Estimated by a model fitted to DFT

baddeleyite-type HfO2, Va_{Hf}-P_{O} pair; ML-DFT-HSE06; binding energy (positive if they attract) (between neutral defects) 7.14 eV
θ-Al2O3, Ni_{i}-Va_{Al} pair; ML-estimated DFT-HSE06; binding energy (positive if they attract) (v_Al(-3) + Ni_i(+1) → v_Al–Ni_i(-2)) 3.18 eV
4H-SiC (P63mc), Be on Si's site next to interstitial Cl; estimated DFT-HSE06; binding energy (positive if they attract) (between neutral defects) 5.05 eV
hexagonal GaN, Va_{Ga}-Br_{N} pair; surrogate DFT-HSE06; binding energy (positive if they attract) (Br_N(+2) + v_Ga(0) → Br_N–v_Ga(+2)) 2.68 eV